Machine-learning estimates, not calculations

lead metaantimonate (10-12) with a TiGa3 (001) overlayer
functional: estimated r2SCAN+rVV10
remark: this method failed a lab check: work of separation
W_sep: 2.4 J m-2

calcium sulfate (001) with a Mo2GaC (10-12) overlayer
functional: estimated r2SCAN+rVV10
remark: this method failed a lab check: work of separation
W_sep: 0.6 J m-2

Pm-3m NbIr3(100) on Cmcm Gd3NbO7(010)
functional: estimated r2SCAN+rVV10
remark: this method failed a lab check: work of separation
W_sep: 1.4 J m-2

potassium selenide (111) with a MgAu (110) overlayer
functional: estimated r2SCAN+rVV10
remark: this method failed a lab check: work of separation
W_sep: 0.5 J m-2

platinum (111) with an Ir3Si (110) overlayer
functional: estimated r2SCAN+rVV10
W_sep: 4.6 J m-2

NbRuSb (110) with a silver gallium sulfide (101) overlayer
functional: estimated r2SCAN+rVV10
W_sep: 1.7 J m-2

platinum(II) sulfide (110) with a zirconium monotelluride (10-10) overlayer
functional: estimated r2SCAN+rVV10
remark: this method failed a lab check: work of separation
W_sep: 0.8 J m-2

strontium metatantalate (100) with a NdRhO3 (100) overlayer
functional: estimated r2SCAN+rVV10
W_sep: 2.7 J m-2

Imm2 Cu2SnTe3(121) on P63/mmc Ti(0001)
functional: estimated r2SCAN+rVV10
W_sep: 2.6 J m-2

PaAs2 (001) with a NiMnSb (110) overlayer
functional: estimated r2SCAN+rVV10
W_sep: 1.8 J m-2

HoTl (111) with a tantalum diboride (0001) overlayer
functional: estimated r2SCAN+rVV10
W_sep: 3.5 J m-2

phosphorus (010) with a copper(II) sulfide (0001) overlayer
functional: estimated r2SCAN+rVV10
remark: this method failed a lab check: work of separation
W_sep: 0.9 J m-2